amorphous Co27W24B44Nb5 by ML-r²SCAN (remark: a learned potential made the glass) -> mass density ρm 11.4 g/cm3
a-Al0.56B0.44O1.186N0.209 by ML-r²SCAN+rVV10 (remark: a learned potential made the glass) -> mass density ρm 2.7 g/cm3
a-Ga15Ge28Te57 by ML-r²SCAN+rVV10 (remark: a learned potential made the glass) -> mass density ρm 5.4 g/cm3
amorphous Al53Mg28Si15B4 oxide by ML-r²SCAN+rVV10 (remark: a learned potential made the glass) -> mass density ρm 2.9 g/cm3
amorphous La70Ta17B7N6 by ML-r²SCAN (remark: a learned potential made the glass) -> mass density ρm 7.3 g/cm3
a-Si0.92Sr0.08O0.304N1.077 by ML-r²SCAN+rVV10 (remark: a learned potential made the glass) -> mass density ρm 3.1 g/cm3
a-(La2O3)0.509(Ga2O3)0.216(GeO2)0.276 by ML-r²SCAN+rVV10 (remark: a learned potential made the glass) -> mass density ρm 5.8 g/cm3
a-(HfO2)0.964(Bi2O3)0.036 by ML-r²SCAN+rVV10 (remark: a learned potential made the glass) -> mass density ρm 9.5 g/cm3
a-In34Ge14Se27S25 by ML-r²SCAN+rVV10 (remark: a learned potential made the glass) -> mass density ρm 5.1 g/cm3
a-(B2O3)0.323(SiO2)0.462(Nb2O5)0.215 by ML-r²SCAN+rVV10 (remark: a learned potential made the glass) -> mass density ρm 2.8 g/cm3
a-Ta16Te84 by ML-r²SCAN+rVV10 (remark: a learned potential made the glass) -> mass density ρm 6.2 g/cm3
a-(La2O3)0.66(B2O3)0.24(K2O)0.1 by ML-r²SCAN+rVV10 (remark: a learned potential made the glass) -> mass density ρm 5.5 g/cm3